Machine-learning estimates, not calculations

estimated DFT-HSE06 run on cubic Y2O3, Ba_Y-H_i pair (remark: shallow levels aren't counted) finished: transition level above valence band (0/-2) = 3.77 eV
surrogate DFT-HSE06 run on h-BN in P63/mmc, #194, B_N-Li_B pair (remark: shallow levels aren't counted) finished: transition level above valence band (0/-1) = 3.28 eV
estimated DFT-HSE06 run on monoclinic ZrO2, Y_Zr-O_i pair (remark: shallow levels aren't counted) finished: transition level above valence band (+2/+1) = 0.43 eV
estimated DFT-HSE06 run on ferroelectric orthorhombic HfO2, Ta_Hf-Be_i pair (remark: shallow levels aren't counted) finished: transition level above valence band (+1/0) = 4.52 eV
surrogate DFT-HSE06 run on A-La2O3, Cl_O-O_i pair (remark: shallow levels aren't counted) finished: transition level above valence band (+1/-1) = 1.95 eV
ML-estimated DFT-HSE06 run on MgO in Fm-3m, Ga on Mg's site next to Nb on Mg's site (remark: shallow levels aren't counted) finished: transition level above valence band (+2/+1) = 4.94 eV
ML-estimated DFT-HSE06 run on wurtzite AlN in P63mc, Ag on Al's site next to Nb on Al's site (remark: shallow levels aren't counted) finished: transition level above valence band (+1/0) = 1.29 eV
ML-DFT-HSE06 run on gallium arsenide GaAs, Zr_Ga-H_i pair (remark: shallow levels aren't counted) finished: transition level above valence band (+2/0) = 0.39 eV